Machine-learning estimates, not calculations

Calculations on Ni₃Sn₄(201̄) on an Y₂C(0001) substrate with ML-r2SCAN+rVV10 yield a W_sep of 2.67 J/m^2. Calculations on CsCl(110) on a Pb₂ZrTiO₆(100) [perovskite (110)] substrate with ML-r2SCAN+rVV10 yield a W_sep of 0.53 J/m^2. With ML-r2SCAN+rVV10, we obtain for Hf(0001) on a RbTbS₂(101̄4) substrate (remark: this method failed a lab check: work of separation) a W_sep of 1.61 J/m^2. With ML-r2SCAN+rVV10, we obtain for Pt(100) on a NbSb₂(101̄) substrate a W_sep of 3.03 J/m^2. Calculations on SrSn(111) on a WSi₂(101) substrate with ML-r2SCAN+rVV10 yield a W_sep of 1.53 J/m^2. With ML-r2SCAN+rVV10, we obtain for FeNi₃(110) on an Au(110) substrate a W_sep of 3.21 J/m^2. With ML-r2SCAN+rVV10, we obtain for Pt₂Si(101) on a Sr₄P₂O(001) substrate (remark: this method failed a lab check: work of separation) a W_sep of 1.6 J/m^2. Calculations on the interface between Pt(001) and Li₂CO₃(001) with ML-r2SCAN+rVV10 (remark: this method failed a lab check: a work of adhesion's change between two substrates) yield a W_sep of 0.53 J/m^2. With ML-r2SCAN+rVV10, we obtain for TaGe₂(101̄0) on a CoCr₂O₄(110) substrate (remark: this method failed a lab check: work of separation) a W_sep of 2.49 J/m^2. Calculations on the interface between La(111) and TaN-terminated tungsten carbide-structured TaN(101̄1) with ML-r2SCAN+rVV10 (remark: this method has passed no lab check, and failed one on pairs that react) yield a W_sep of 3.2 J/m^2. With ML-r2SCAN+rVV10, we obtain for the interface between Pb(001) and Hf-terminated SrHfO₃(010) (remark: this method failed a lab check: a work of adhesion's change between two substrates) a W_sep of 0.63 J/m^2. With ML-r2SCAN+rVV10, we obtain for Pm-3m ScPd3(110) on P4/nmm BiOCl(001) (remark: this method failed a lab check: work of separation) a W_sep of 0.81 J/m^2.